Estimated by a model fitted to DFT

SrRuO₃ (010) deposited on Sb₂S₃ (101)
functional: ML-r2SCAN+rVV10
remark: this method failed a lab check: work of separation
separation work: 1.33 J m⁻²

Pt (110) deposited on Ag (100)
functional: ML-r2SCAN+rVV10
separation work: 2.91 J m⁻²

Cu₂SnTe₃ (010) deposited on InVO₄ (010)
functional: ML-r2SCAN+rVV10
remark: this method failed a lab check: work of separation
separation work: 0.83 J m⁻²

SrZn₂P₂ (0001) deposited on SiO₂ (001) [P4₁2₁2]
functional: ML-r2SCAN+rVV10
separation work: 1.28 J m⁻²

PrMg₂ (110) deposited on ScAlN₂ (110) [wurtzite (10-10)]
functional: ML-r2SCAN+rVV10
remark: this method failed a lab check: work of separation
separation work: 2.02 J m⁻²

Nb (110) deposited on tetragonal BaTiO₃ (210)
functional: ML-r2SCAN+rVV10
remark: this method failed a lab check: work of separation
separation work: 2.29 J m⁻²

Pm-3m ScPt3(100) on Pm-3m CsAu(100)
functional: ML-r2SCAN+rVV10
remark: this method failed a lab check: work of separation
separation work: 1.56 J m⁻²

Pnnm CaBr2(010) on R-3m AgInO2(01-12)
functional: ML-r2SCAN+rVV10
separation work: 0.87 J m⁻²

MoP (101̄0) deposited on Mo₃Ge (100)
functional: ML-r2SCAN+rVV10
separation work: 3.69 J m⁻²

tetragonal YSi₂ (001) deposited on Bi₂O₂Te (103)
functional: ML-r2SCAN+rVV10
remark: this method failed a lab check: work of separation
separation work: 1.13 J m⁻²

W (110) on top of Li₂CO₃ (001)
functional: ML-r2SCAN+rVV10
remark: this method failed a lab check: a work of adhesion's change between two substrates
ideal work of separation (W_sep): 0.47 J m⁻²

Ba₃SnO (100) deposited on NbP (001)
functional: ML-r2SCAN+rVV10
separation work: 2.1 J m⁻²